Estimates for ideal, clean interfaces

| Crystal | Theory | Remark | Result |
|---|---|---|---|
| P4/mmm Ba₂Nb₅O₉(001) grown on Pnma PrScO₃(101) | surrogate r2SCAN+rVV10 | this method failed a lab check: work of separation | work of interfacial separation 1.95 J/m² |
| P4/nmm SrTiN₂(001) grown on F-43m GaSb(100) | surrogate r2SCAN+rVV10 | - | work of interfacial separation 0.94 J/m² |
| Pm-3m NbO(110) grown on Fm-3m Pt(111) | surrogate r2SCAN+rVV10 | - | work of interfacial separation 3.46 J/m² |
| I4₁/amd Sn(101) grown on P6₃/mmc Ru₂B₃(10-10) | surrogate r2SCAN+rVV10 | - | work of interfacial separation 2.25 J/m² |
| Ta(110)/SnO₂(110) (rutile structure) stack | surrogate r2SCAN+rVV10 | this method failed a lab check: a work of adhesion's change between two substrates | work of separation (WoS) 3.25 J/m² |
| I4/mmm Gd₂BiO₂(001) grown on Fm-3m PtSn₂(110) | surrogate r2SCAN+rVV10 | - | work of interfacial separation 1.97 J/m² |
| F-43m ZnS(110) grown on I4₁/a BaWO₄(001) | surrogate r2SCAN+rVV10 | - | work of interfacial separation 0.46 J/m² |
| P6₃/mmc Tl(10-10) grown on P2₁/c La₂Si₂O₇(001) | surrogate r2SCAN+rVV10 | this method failed a lab check: work of separation | work of interfacial separation 0.57 J/m² |